Machine-learning estimates, not calculations

According to surrogate r2SCAN+rVV10, I41/amd YSi2(001) on Pm-3m SrHg(100) has a work of interfacial separation of 2 J m⁻². According to surrogate r2SCAN+rVV10, P4/nmm PbClF(001) on F-43m ZnSe(110) has a work of interfacial separation of 0.2 J m⁻². According to surrogate r2SCAN+rVV10, rhombohedral NaYS2(10-14) on a tetragonal Bi2OS2(001) substrate has a work of interfacial separation of 0.8 J m⁻². According to surrogate r2SCAN+rVV10, Pnma HfSi(001) on P-6m2 WC(10-10) has a work of interfacial separation of 3.3 J m⁻². According to surrogate r2SCAN+rVV10, cubic HoTe(100) on a tetragonal CuInTe2(110) substrate (remark: this method failed a lab check: work of separation) has a work of interfacial separation of 0.8 J m⁻². According to surrogate r2SCAN+rVV10, tetragonal AlInAs2(100) [zincblende (110)] on a tetragonal Cu2ZnSiTe4(001) substrate has a work of interfacial separation of 0.5 J m⁻². According to surrogate r2SCAN+rVV10, Pm-3m CuAu3(111) on P21/m HfTe3(001) has a work of interfacial separation of 1 J m⁻². At the surrogate r2SCAN+rVV10 level, orthorhombic TiB(001) on a cubic SrSe(100) substrate (remark: this method failed a lab check: work of separation) shows a work of interfacial separation of 1.3 J m⁻². At the surrogate r2SCAN+rVV10 level, the interface between Bi(0001) and CaMoO4(001) (remark: this method failed a lab check: a work of adhesion's change between two substrates) shows a work of separation (WoS) of 0.3 J m⁻². At the surrogate r2SCAN+rVV10 level, cubic TiPtGe(110) on a cubic TiCoSb(110) substrate shows a work of interfacial separation of 4.5 J m⁻². According to surrogate r2SCAN+rVV10, the interface between CuZn(110) and Ta-terminated Ta2AlC(0001) (remark: this method has passed no lab check, and failed one on pairs that react) has a work of separation (WoS) of 4 J m⁻². According to surrogate r2SCAN+rVV10, rhombohedral MoS2(0001) on a tetragonal LaOBr(001) substrate has a work of interfacial separation of 0.2 J m⁻². According to surrogate r2SCAN+rVV10, hexagonal YCu5(10-10) on a cubic Au(100) substrate has a work of interfacial separation of 3.2 J m⁻². At the surrogate r2SCAN+rVV10 level, Na(110) on PtCoO2(01−12) (delafossite structure) (remark: this method has passed no lab check, and failed one on pairs that react) shows a work of separation (WoS) of 1.5 J m⁻². At the surrogate r2SCAN+rVV10 level, hexagonal YSF(0001) on a trigonal MgCl2(0001) substrate shows a work of interfacial separation of 0.2 J m⁻². At the surrogate r2SCAN+rVV10 level, cubic V(110) on an orthorhombic Ba2ZnSb2(110) substrate (remark: this method failed a lab check: work of separation) shows a work of interfacial separation of 1.3 J m⁻². According to surrogate r2SCAN+rVV10, cubic Nb3Ge(100) on an orthorhombic HfSi(210) substrate has a work of interfacial separation of 3.8 J m⁻². At the surrogate r2SCAN+rVV10 level, tetragonal Ca4As2O(101) on a rhombohedral Bi2Te3(0001) substrate shows a work of interfacial separation of 0.6 J m⁻². At the surrogate r2SCAN+rVV10 level, the interface between Cd(0001) and YSi(111) (remark: this method has passed no lab check, and failed one on pairs that react) shows a work of separation (WoS) of 1.3 J m⁻². At the surrogate r2SCAN+rVV10 level, tetragonal Nb5Si3(100) on a hexagonal Ho(10-10) substrate shows a work of interfacial separation of 3.3 J m⁻². According to surrogate r2SCAN+rVV10, cubic RaF2(111) on a tetragonal FeGa3(111) substrate has a work of interfacial separation of 1 J m⁻². According to surrogate r2SCAN+rVV10, cubic YZn(110) on a rhombohedral Sb2Te2Se(0001) substrate (remark: this method failed a lab check: work of separation) has a work of interfacial separation of 1.7 J m⁻². At the surrogate r2SCAN+rVV10 level, rhombohedral PdCoO2(0001) on a rhombohedral Ga3PO7(11-20) substrate (remark: this method failed a lab check: work of separation) shows a work of interfacial separation of 2.7 J m⁻². According to surrogate r2SCAN+rVV10, orthorhombic SiS2(010) on a rhombohedral BiI3(01-12) substrate has a work of interfacial separation of 0.2 J m⁻².